{"compound": "SnTi4O9", "space_group": "R3", "method": "ML-r2SCAN meta-GGA", "remark": "without LO-TO splitting", "top zone-centre optical mode [1/cm]": 824}
{"compound": "ScZr2P3", "space_group": "Pnma", "method": "ML-r2SCAN meta-GGA", "K_0 [GPa]": 129}
{"compound": "UAm(PB4)2", "space_group": "C2", "method": "ML-HSE06 hybrid DFT", "estimated bandgap energy [eV]": 0.00}
{"compound": "tetragonal BaCu2O2(100)/monoclinic Ta2O5(100) junction", "method": "ML-r2SCAN+rVV10", "remark": "this method failed a lab check", "work of separation (WoS) [J/m2]": 1.36}
{"compound": "Ca10Sb4O3", "space_group": "I4/mmm", "method": "ML-HSE06 hybrid DFT", "estimated bandgap energy [eV]": 0.00}
{"compound": "Sr4MgRu", "space_group": "F-43m", "system": "point defect V_Ru⁰, at the Ru-rich extreme", "method": "ML-r2SCAN meta-GGA", "formation energy [eV]": 0.19}
{"compound": "amorphous SiO2/HfO2 with an oxide layer of 75% Ca and 25% Dy", "method": "ML-r2SCAN meta-GGA", "remark": "a learned potential made the glass; this method failed a lab check; the HfO2 is largely crystalline", "V_th shift [V]": -0.770}
{"compound": "two-layer CuTe2Cl slab", "method": "ML-r2SCAN+rVV10", "remark": "this method failed a lab check", "reversible work of separation per unit interface area [J/m2]": 0.329}
{"compound": "Na3Co(BaO3)2Cl", "space_group": "Fd-3", "method": "ML-r2SCAN+U and HSE06", "static k value": 11.4}
{"compound": "a-SiO2 with a Nb3W metal gate", "method": "ML-r2SCAN meta-GGA", "remark": "a learned potential made the glass", "rigid work of separation [J/m2]": 2.31}
{"compound": "Ho2S3", "space_group": "Pbcn", "system": "(0 1 0) surface plane, from the bulk band edges", "method": "ML-HSE06 hybrid DFT", "remark": "4f levels left out", "ionization potential [eV]": 6.41}
{"compound": "MgS0.5625Se0.4375/InP on GaAs(001)", "method": "ML-HSE06 + SOC", "remark": "this method failed a lab check", "conduction band offset E_c(InP) − E_c(MgS0.5625Se0.4375) [eV]": -0.70}
{"compound": "Nb3In/ZnO(0001)", "method": "ML-r2SCAN meta-GGA", "areal energy density of the interface [J/m2]": -1.69}
{"compound": "VRuRh", "space_group": "P3m1", "method": "ML-r2SCAN meta-GGA", "plasma frequency ω_p [eV]": 4.19}
{"compound": "ErAgSn", "space_group": "P-6m2", "system": "(10-10) surface", "method": "ML-r2SCAN+rVV10", "specific surface energy [J/m2]": 1.56}
{"compound": "Y4Sc2Ga3", "space_group": "F222", "method": "ML-r2SCAN meta-GGA", "ΔE_f [eV/atom]": -0.51}
{"compound": "Zn3Ni20P6", "space_group": "Fm-3m", "method": "ML-r2SCAN meta-GGA", "shear modulus μ [GPa]": 62}
{"compound": "amorphous Si81B11Hf8 oxynitride with 13% N", "method": "ML-r2SCAN+rVV10", "remark": "a learned potential made the glass", "Young's modulus (Y) [GPa]": 79}
{"compound": "a-Ba–B–O–N (37.8 at.% Ba, 16.2 at.% B, 13.8 at.% O and 32.2 at.% N)", "method": "ML-r2SCAN with HSE06's shift", "remark": "a learned potential made the glass; this method failed a lab check", "estimated optical band gap (Tauc) [eV]": 2.80}
{"compound": "Zr(0001) on B-ended HfB2(0001) (aluminium diboride structure)", "method": "ML-r2SCAN+rVV10", "remark": "this method failed a lab check", "interfacial cleavage energy [J/m2]": 6.35}
{"compound": "Lu2Y2C3", "space_group": "Cmmm", "system": "(1 0 1) surface plane", "method": "ML-r2SCAN+rVV10", "WF [eV]": 3.10}
{"compound": "Mg2Mn7O12", "space_group": "Amm2", "system": "at 300 kelvin", "method": "ML-r2SCAN meta-GGA", "κ_L (isotopically pure) [W/(m·K)]": 11.6}
{"compound": "Mg5Ga2/β-Ga2O3(001)", "method": "ML-r2SCAN with HSE06 band edges", "remark": "this method failed a lab check", "Φ_Bn [eV]": 0.01}
{"compound": "SmAlO3", "space_group": "Pnma", "system": "(001) surface", "method": "ML-r2SCAN meta-GGA", "remark": "4f levels left out", "ionization potential [eV]": 6.50}